compound & symmetry & case & method & remark & result \\
\hline
MgPt$_2$ & Pmmm & (015) surface & ML-r²SCAN & - & surface energy per unit area 1.59 J/m² \\
In$_{0.75}$Al$_{0.1875}$Ga$_{0.0625}$As$_{0.75}$Sb$_{0.25}$/GaSb interface, coherently strained to (001)-oriented InAs$_{0.875}$P$_{0.125}$ & - & - & ML-HSE06 + SOC & this method failed a lab check & VBM of In$_{0.75}$Al$_{0.1875}$Ga$_{0.0625}$As$_{0.75}$Sb$_{0.25}$ relative to GaSb -0.47 eV \\
LuRuGe & Pnma & (001) surface & ML-r²SCAN & - & surface energy per unit area 1.78 J/m² \\
ZrTe$_3$ (001) (P2$_1$/m)/Cu (111) (Fm$\bar{3}$m) interface, fit 2 & - & - & ML-r2SCAN+rVV10 & this method failed a lab check & work per unit area to separate the interface into two free surfaces 1.27 J/m² \\
Cr$_{10}$Ge$_3$Te$_3$ & P$\bar{6}$2m & (11$\bar{2}$2) surface & ML-r2SCAN+rVV10 & - & surface energy per unit area 0.87 J/m² \\
β-AlGaO$_3$/β-Ga$_2$O$_3$ interface, coherently strained to ($\bar{2}$01)-oriented β-In$_{0.25}$Ga$_{1.75}$O$_3$ & - & - & an ML model of a dielectric-dependent hybrid + SOC & this method failed a lab check & VBM of β-AlGaO$_3$ relative to β-Ga$_2$O$_3$ -0.15 eV \\
Pb$_3$Sb$_8$ & R$\bar{3}$m & - & ML-r2SCAN+rVV10 & - & bulk modulus 41.3 GPa \\
Li$_2$AgCuS$_2$ & Ibam & - & ML-r²SCAN & - & modulus of rigidity 19.2 GPa \\
FrNaCo2Ir2S6 & Cc & - & ML-HSE & - & predicted band-gap energy 1.93 eV \\
Al$_2$Si$_6$N$_7$ & P6$_3$/mmc & neutral missing aluminum atom, under aluminum-rich conditions & ML-r²SCAN & - & E$_f$ 2.66 eV \\
Pm-3m AuZn(100) on Fd-3m C(111) & - & - & ML-r2SCAN+rVV10 with HSE06 band edges & this method failed a lab check & electron barrier height 4.34 eV \\
Mo$_3$Rh deposited on ZrO$_2$ & - & - & ML-r²SCAN & a learned potential made the glass; this method failed a lab check & Φ$_m$,eff 4.12 eV \\
Sr$_4$As$_2$Te & Fd$\bar{3}$m & - & ML-r²SCAN & - & bulk modulus 30.4 GPa \\
non-crystalline Al$_{31.2}$Ti$_{7.3}$O$_{61.5}$ & - & - & ML-r2SCAN+rVV10 & a learned potential made the glass & tensile modulus 157 GPa \\
RuAsIn & Pmn2$_1$ & - & ML-r²SCAN & - & formation energy per atom -0.22 eV/atom \\
CsZnScSe$_3$ & Cmcm & neutral missing selenium atom, under selenium-rich conditions & ML-HSE & - & E$_f$ 3.08 eV \\
1L arsenene/Pt (100) & - & - & ML-r2SCAN+rVV10 with HSE06 band edges & this method failed a lab check & electron barrier height 0.92 eV \\
ZrW$_4$C$_5$ & Amm2 & - & ML-r²SCAN & - & predicted band-gap energy 0.00 eV \\
InYV2N2 & P63/mmc & - & ML-r²SCAN & - & formation energy per atom -1.12 eV/atom \\
In$_2$TiF$_8$ & C2/m & - & ML-HSE & - & predicted band-gap energy 2.98 eV \\
non-crystalline In$_{34.8}$Hf$_{4.3}$O$_{60.9}$ & - & - & ML-r2SCAN+rVV10 & a learned potential made the glass & density 7.21 g cm⁻³ \\
SrCaZnP$_2$ & Cmc2$_1$ & tantalum-on-strontium substitution, under the most favorable growth conditions for the defect & ML-r2SCAN with HSE06 band edges & further charges may be stable & defect formation energy E^f for a mid-gap Fermi level 2.42 eV \\
amorphous C33B39N21H7 at 3.094 g/cm³ & - & - & ML-r2SCAN+rVV10 & a learned potential made the glass & tensile modulus 573 GPa \\
W3Be4Ge4 & Im-3 & - & ML-r²SCAN & - & predicted band-gap energy 0.00 eV \\
non-crystalline germanium-arsenic-sulfur (26 at.% Ge, 37 at.% As and 37 at.% S) & - & - & ML-r2SCAN+rVV10 & a learned potential made the glass & density 3.80 g cm⁻³ \\
Y$_2$V$_4$O$_9$ & P2 & (100) surface, from the bulk band edges & ML-r2SCAN+U & - & ionization energy 3.53 eV \\
ZnWO$_4$ (010) with a Ru (0001) overlayer & - & - & ML-r2SCAN+rVV10 & this method failed a lab check & reversible work per unit area to separate the interface into two free surfaces 1.35 J/m² \\
Ti$_2$Zn$_2$Cd$_2$Ni$_7$ & P$\bar{1}$ & - & ML-r²SCAN & - & intraband plasma frequency 3.04 eV \\
AlAs0.1875Sb0.8125/In0.125Al0.375Ga0.5Sb on In0.375Al0.625Sb(001) & - & - & ML-HSE06 + SOC & this method failed a lab check & CBM of In$_{0.125}$Al$_{0.375}$Ga$_{0.5}$Sb relative to AlAs$_{0.1875}$Sb$_{0.8125}$ -0.09 eV \\
Na5AgP2 & Pmn21 & - & ML-HSEsol & - & static dielectric constant 13.1 \\
BaZrS$_3$ (barium zirconium trisulfide) & Pnma & praseodymium-on-barium substitution & ML-HSE & further charges may be stable; 4f levels left out & donor level (1+/0) above E$_v$ 1.83 eV \\
non-crystalline silicon-tellurium-selenium (45 at.% Si, 28 at.% Te and 27 at.% Se) & - & - & ML-r2SCAN+rVV10 & a learned potential made the glass & ΔE$_f$ -0.11 eV/atom \\